Properties predicted by machine learning for possibly hypothetical materials:

We ran ML-r2SCAN with HSE06 band edges on a missing arsenic atom (v_As) in Sr₃Si₇Ge₁₄As₃₀ in P1 (remark: further charges may be stable) and found that its acceptor ionization energy (0/1-) is 0.32 eV.
When Bi2O(TcO3)(TcO4) in C2/c is calculated with ML-HSE06+D3, the predicted Eg is 0.58 eV.
When KLiNb₂Ga₂O₇ in P-3m1 is calculated with ML-r2SCAN and r2SCAN+rVV10, the static dielectric constant κ is 12.3.
We ran ML-r²SCAN on Ni3Sn4 on AlN(10-10) and found that its interface energy is 2.21 J m-2.
When the interface of In₀.₆₈₇₅Al₀.₃₁₂₅P with Si₀.₃₇₅Ge₀.₆₂₅, (001) orientation, at the in-plane lattice constant of GaAs is calculated with ML-HSE06 with spin–orbit coupling (remark: this method failed a lab check), the valence-band offset (In₀.₆₈₇₅Al₀.₃₁₂₅P minus Si₀.₃₇₅Ge₀.₆₂₅) is -0.81 eV.
We ran ML-r2SCAN+rVV10 with HSE06 band edges on the hexagonal Ti₂InN (0001)/tetragonal platinum(II) sulfide (100) interface (remark: this method failed a lab check) and found that its Schottky barrier Φn is 0.81 eV.
When HfNb₂O₇ in Pnma is calculated with ML-r2SCAN+rVV10, the mh* is 3.9 m_0.
When a dilute Ti solute in Ag in Fm-3m is calculated with ML-r²SCAN, the solution energy referenced to the solute's elemental chemical potential is 0.60 eV.
When Cs₂ThNiMo₆P₂S₁₄ in P-1 is calculated with ML-HSE06 with spin-orbit coupling, the predicted Eg is 1.72 eV.
We ran ML-r2SCAN+rVV10 on MnFe₄PSe₄ in P2/c and found that its mh* is 2.92 m_0.
When the a-SiO₂/a-HfO₂ interface with Nb–Ti oxide interlayer (cation ratio 50:50) is calculated with ML-r²SCAN (remark: a learned potential made the glass; this method failed a lab check; the HfO2 is largely crystalline), the threshold voltage shift is -0.164 V.
When Cu2Pd2V in P4/mbm is calculated with ML-r²SCAN, the predicted Eg is 0.00 eV.